Within ML-r2SCAN meta-GGA, Sr4Pd2Ag (Cm, no. 8) is found to have an interband ε2 at 0.5 eV of 49.
Within ML-r2SCAN meta-GGA, PdNiZn2 (Pmmn, no. 59) is found to have an interband ε2 at 0.5 eV of 36.0.
Within ML-r2SCAN meta-GGA, Nd3In2Al2 (C2/m, no. 12) is found to have an interband ε2 at 0.5 eV of 46.
Mg3Pd7P4 (C2/m) was studied in ML-r2SCAN meta-GGA, where its interband ε2 at 0.5 eV equals 66.
ScTiZrRh (P4mm, no. 99) was studied in ML-r2SCAN meta-GGA, where its interband ε2 at 0.5 eV equals 73.
Within ML-r2SCAN meta-GGA, Er2PaAlNiAg4 (C2, no. 5) is found to have an interband ε2 at 0.5 eV of 72.
Sc3Zn10Ag8Rh2 (P4_332, no. 212) was studied in ML-r2SCAN meta-GGA, where its interband ε2 at 0.5 eV equals 127.
Within ML-r2SCAN+rVV10, Ca2InSbN (P2_1/m, no. 11) is found to have an interband ε2 at 0.5 eV of 2.95.
Sm2Al2AgPt (R-3m) was studied in ML-r2SCAN meta-GGA, where its interband ε2 at 0.5 eV equals 67.
La3LiGe2 (C2, no. 5) was studied in ML-r2SCAN meta-GGA, where its interband ε2 at 0.5 eV equals 29.9.
FeCoAl (C2/m, no. 12) was studied in ML-r2SCAN meta-GGA, where its interband ε2 at 0.5 eV equals 38.2.
Within ML-r2SCAN meta-GGA, BaAgSi3 (I4mm, no. 107) is found to have an interband ε2 at 0.5 eV of 35.2.
Within ML-r2SCAN meta-GGA, BaSr3Al15Fe5 (P-4m2, no. 115) is found to have an interband ε2 at 0.5 eV of 42.6.
Ba3Ir3Ga2 (Cmcm, no. 63) was studied in ML-r2SCAN meta-GGA, where its interband ε2 at 0.5 eV equals 42.1.
Within ML-r2SCAN meta-GGA, La8Ga28P3Au (P4mm) is found to have an interband ε2 at 0.5 eV of 80.
Within ML-r2SCAN meta-GGA, BaMg2CuSi (I4mm, no. 107) is found to have an interband ε2 at 0.5 eV of 18.3.
Within ML-r2SCAN meta-GGA, DyTiGe (P4/nmm, no. 129) is found to have an interband ε2 at 0.5 eV of 22.1.
MgNiCuSn (F-43m) was studied in ML-r2SCAN meta-GGA, where its interband ε2 at 0.5 eV equals 21.8.
NdRu5Ge3 (Cmcm, no. 63) was studied in ML-r2SCAN meta-GGA, where its interband ε2 at 0.5 eV equals 78.
BaMgZn3Ga4 (P-6m2, no. 187) was studied in ML-r2SCAN meta-GGA, where its interband ε2 at 0.5 eV equals 87.
Within ML-r2SCAN meta-GGA, Ca4Ag2HgIn (I4mm, no. 107) is found to have an interband ε2 at 0.5 eV of 86.
Within ML-r2SCAN meta-GGA, NiIrGe (Pnma, no. 62) is found to have an interband ε2 at 0.5 eV of 59.
Within ML-r2SCAN meta-GGA, Zr2W2C3 (C2/m, no. 12) is found to have an interband ε2 at 0.5 eV of 42.1.
Within ML-r2SCAN meta-GGA, Cd3InN (Pm-3m, no. 221) is found to have an interband ε2 at 0.5 eV of 33.5.